Within an ML model of a dielectric-dependent hybrid + SOC, β-In0.5Ga1.5O3/β-Al1.5In0.5O3 on β-Al0.75Ga1.25O3(−201) (remark: this method failed a lab check) is found to have a valence band offset (β-In₀.₅Ga₁.₅O₃ relative to β-Al₁.₅In₀.₅O₃) of 0.4 eV.
Within an ML model of a dielectric-dependent hybrid + SOC, AgNbO3/Na0.5Ag0.5SbO3 on Ca0.5Pb0.5Zr0.5Ge0.5O3(001) (remark: this method failed a lab check) is found to have a valence band offset (AgNbO₃ relative to Na₀.₅Ag₀.₅SbO₃) of 0.2 eV.
the SrZrO₃/PbZrₓTi₁₋ₓO₃ (x = 0.75) interface (substrate: GdScO₃(001)) was studied in an ML model of a dielectric-dependent hybrid + SOC (remark: this method failed a lab check), where its valence band offset (SrZrO₃ relative to PbZr₀.₇₅Ti₀.₂₅O₃) equals -1.3 eV.
the β-AlₓIn₁₋ₓGaO₃ (x = 0.5)/β-AlₓIn₁₋ₓGaO₃ (x = 0.75) interface (substrate: β-Al₀.₇₅In₀.₅Ga₀.₇₅O₃(010)) was studied in an ML model of a dielectric-dependent hybrid + SOC (remark: this method failed a lab check), where its valence band offset (β-Al₀.₅In₀.₅GaO₃ relative to β-Al₀.₇₅In₀.₂₅GaO₃) equals 0.1 eV.
Within an ML model of a dielectric-dependent hybrid + SOC, LaGaO3/SrZr0.5Hf0.5O3 on LaScO3(001) (remark: this method failed a lab check) is found to have a valence band offset (LaGaO₃ relative to SrZr₀.₅Hf₀.₅O₃) of 0.6 eV.
Within an ML model of a dielectric-dependent hybrid + SOC, BaTiO3/K0.5Ag0.5Nb0.5Sb0.5O3 on LaSc0.5In0.5O3(001) (remark: this method failed a lab check) is found to have a valence band offset (BaTiO₃ relative to K₀.₅Ag₀.₅Nb₀.₅Sb₀.₅O₃) of 0.2 eV.
Ca0.5Pb0.5HfO3/BaZrO3 on PrScO3(001) was studied in an ML model of a dielectric-dependent hybrid + SOC (remark: this method failed a lab check), where its valence band offset (Ca₀.₅Pb₀.₅HfO₃ relative to BaZrO₃) equals 1.4 eV.
Within an ML model of a dielectric-dependent hybrid + SOC, the BaHfₓTi₁₋ₓO₃ (x = 0.75)/Ba₀.₅Pb₀.₅Zr₀.₅Sn₀.₅O₃ interface (substrate: LaSc₀.₂₅In₀.₇₅O₃(001)) (remark: this method failed a lab check) is found to have a valence band offset (BaHf₀.₇₅Ti₀.₂₅O₃ relative to Ba₀.₅Pb₀.₅Zr₀.₅Sn₀.₅O₃) of -0.4 eV.